| compound | symmetry | system | method | kL (no isotope scattering) [W/(m·K)] |
|---|---|---|---|---|
| ordered Al0.5Ga0.5Cd4Te4P | P3 | T/K = 300 | ML-r²SCAN+rVV10 | 2.45 |